a δ-Ni2Si(001)/hexagonal BeO(10-10) stack was studied in ML-r2SCAN+rVV10 with HSE06 band edges (remark: this method failed a lab check), where its n-type Schottky barrier equals 5.06 eV.
Within ML-r²SCAN, melt-quenched amorphous 93.6GeO2·6.4Sc2O3 (remark: a learned potential made the glass) is found to have a predicted energy gap including band tails of 3.67 eV.
Within ML-r2SCAN+rVV10, monoclinic AgHf2Se4 (No. 15) is found to have an incompressibility of 60 GPa.
tetragonal Mn6AuSi (No. 123) was studied in ML-r²SCAN, where its predicted band gap equals 0.00 eV.
melt-quenched amorphous Ge18As31S51 was studied in ML-r2SCAN+D3 (remark: a learned potential made the glass), where its formation energy per atom equals -0.13 eV/atom.
Within ML-r²SCAN, orthorhombic Sr4Ca3Zn5Ag2Sn6Pd3 (No. 31) is found to have an E_form of -0.60 eV/atom.
Within ML-r2SCAN+rVV10, the interface between Ru(0001) and MoSi2(101) (molybdenum disilicide structure) (remark: this method failed a lab check) is found to have an interfacial cleavage energy of 4.70 J m-2.
triclinic NaSr3Zr4(AsO4)8 (No. 1) was studied in ML-HSE06, where its predicted band gap equals 1.49 eV.
Within ML-r2SCAN+rVV10, tetragonal CaLa2S4 (No. 119) is found to have an elastic shear modulus of 35.5 GPa.
triclinic Ca2Zr2TeSeO12 (No. 2) was studied in ML-DD-r2SCANH with spin-orbit coupling, where its predicted band gap equals 5.64 eV.
Within ML-r²SCAN, orthorhombic NH4CuI3 (No. 26) is found to have an effective mass (holes) of 0.97 m₀.
the interface between CoAl(110) and Mo-terminated MoB2(0001) (rhombohedral MoB2 structure) was studied in ML-r2SCAN+rVV10 (remark: this method failed a lab check), where its interfacial cleavage energy equals 4.71 J m-2.
A (110)-oriented surface of tetragonal MnAlSi (No. 107) was studied in ML-r²SCAN, where its E_ad of N using r²SCAN equals -0.95 eV.
monoclinic Ti4Se5S (No. 12) was studied in ML-r2SCAN, quasi-harmonic to first order, where its mean linear thermal expansion coefficient at room temperature from r2SCAN equals 14.4 ppm/K.
Within ML-HSE06, orthorhombic LiZn2ReN4 (No. 31) is found to have a predicted band gap of 3.21 eV.
Pd2Ge on AlP(001) was studied in ML-r²SCAN, where its interface energy E_int equals 0.97 J m-2.
AlSi on amorphous HfO2 with 7 O/nm² between them was studied in ML-r²SCAN (remark: a learned potential made the glass; this method failed a lab check), where its Φ_m,eff equals 3.59 eV.
monoclinic C10H16N4O5 (No. 15) was studied in ML-r²SCAN, where its electronic contribution to the dielectric constant from r2SCAN equals 2.61.
NbIr on Cd2SeTe(001) was studied in ML-r²SCAN, where its interface energy E_int equals 0.98 J m-2.
Within ML-r²SCAN, orthorhombic RbTiO(PO4) (No. 33) is found to have an effective mass (holes) of 6.7 m₀.
Within ML-PBEsol with spin–orbit coupling, triclinic MnZnIn2Fe3Cu2 (No. 2) is found to have an electron-phonon resistivity at 300 K of 38.0 μΩ-cm.
the Ga0.6875In0.3125As/In0.4375Al0.4375Ga0.125As0.0625P0.9375 heterojunction, strained to GaAs (001) was studied in ML-HSE06 with spin–orbit coupling (remark: this method failed a lab check), where its conduction band offset ΔE_c (positive if lower in In0.3125Ga0.6875As) equals 0.47 eV.
orthorhombic La3Ag4V2 (No. 19) was studied in ML-r²SCAN, where its elastic shear modulus equals 20.4 GPa.
Within ML-r²SCAN, cubic Ir6Rh5Zn (No. 216) is found to have a plasma energy ħω_p of 5.83 eV.